Estimates for ideal, clean interfaces

Q: What does ML-predicted r2SCAN+rVV10 give for P63/mcm Mn5Ge3(10-10) on Fm-3m Ca(100)?
A: The work of separation is 1.93 J/m².

Task: estimate the ML-predicted r2SCAN+rVV10 result for Im-3m sodium(110) on a Pm-3n V₃Sn(111) substrate.
Answer: work of separation 1.2 J/m²

Task: estimate the ML-predicted r2SCAN+rVV10 result for C2/c Cu6Sn5(001) on P63/mmc C(0001).
Answer: work of separation 0.37 J/m²

Task: estimate the ML-predicted r2SCAN+rVV10 result for P6₃/mcm Y₅Si₃(10-10) on a P6/mmm tantalum diboride (10-11) substrate.
Answer: work of separation 3.23 J/m²

Q: What does ML-predicted r2SCAN+rVV10 give for Fm-3m Rh2P(111) on P63/m LaBr3(10-10) (remark: this method failed a lab check: work of separation)?
A: The work of separation is 0.46 J/m².

Task: estimate the ML-predicted r2SCAN+rVV10 result for Fd-3m Ge(111) on P63/mmc ScAl3C3(0001).
Answer: work of separation 1.77 J/m²

Q: What does ML-predicted r2SCAN+rVV10 give for Fd-3m TiW(111) [bcc (111)] on a P6₃/mmc niobium diselenide (0001) substrate?
A: The work of separation is 2.79 J/m².

Q: What does ML-predicted r2SCAN+rVV10 give for I4/mcm thallium indium diselenide (110) on a Cc gallium(III) selenide (010) substrate?
A: The work of separation is 0.89 J/m².